Estimated by a model fitted to DFT

{"compound": "MoSi2(110) on LaCuOS(102)", "method": "surrogate r2SCAN+rVV10", "remark": "this method failed a lab check: work of separation", "W_sep [J/m²]": 1.4}
{"compound": "Pbcn Mo2C(101) on Pnma TlF3(010)", "method": "surrogate r2SCAN+rVV10", "remark": "this method failed a lab check: work of separation", "W_sep [J/m²]": 4.4}
{"compound": "Ta2AlC(0001) on NbTe4(111)", "method": "surrogate r2SCAN+rVV10", "W_sep [J/m²]": 3}
{"compound": "Mn2Au(001) on Pt2Si3(10-10)", "method": "surrogate r2SCAN+rVV10", "W_sep [J/m²]": 3.1}
{"compound": "Ni3C(10-14) on Ti2N(111)", "method": "surrogate r2SCAN+rVV10", "W_sep [J/m²]": 4.5}
{"compound": "TiO2(110) [P4_2/mnm] on CuRhO2(10-14)", "method": "surrogate r2SCAN+rVV10", "W_sep [J/m²]": 2.6}
{"compound": "Cmcm BaPd(111) on Pnma SnSe(100)", "method": "surrogate r2SCAN+rVV10", "remark": "this method failed a lab check: work of separation", "W_sep [J/m²]": 1}
{"compound": "Li3NbO4(100) on GaAs(100)", "method": "surrogate r2SCAN+rVV10", "W_sep [J/m²]": 0.7}
{"compound": "SrTl(100) on Mg2Sn(111)", "method": "surrogate r2SCAN+rVV10", "remark": "this method failed a lab check: work of separation", "W_sep [J/m²]": 1.1}
{"compound": "Imma Ca3GeO(121) on Pnma Ca3SiO(001)", "method": "surrogate r2SCAN+rVV10", "W_sep [J/m²]": 2}
{"compound": "Mg4Nb2O9(0001) on SiO2(101) [I-42d]", "method": "surrogate r2SCAN+rVV10", "W_sep [J/m²]": 1.3}
{"compound": "F-43m CuCl(100) on Fm-3m CaF2(110)", "method": "surrogate r2SCAN+rVV10", "W_sep [J/m²]": 0.5}
{"compound": "Sr2Ru3O10(10-1) on Co2FeAl(100)", "method": "surrogate r2SCAN+rVV10", "W_sep [J/m²]": 4}
{"compound": "Ir(111) on top of CaTiO3(001) (orthorhombic perovskite type)", "method": "surrogate r2SCAN+rVV10", "remark": "this method failed a lab check: a work of adhesion's change between two substrates", "W_sep [J/m²]": 1.2}
{"compound": "orthorhombic CaSnO3(001) on BP(110)", "method": "surrogate r2SCAN+rVV10", "W_sep [J/m²]": 2.7}
{"compound": "PaIr3(110) on TiPtGe(110)", "method": "surrogate r2SCAN+rVV10", "remark": "this method failed a lab check: work of separation", "W_sep [J/m²]": 4.6}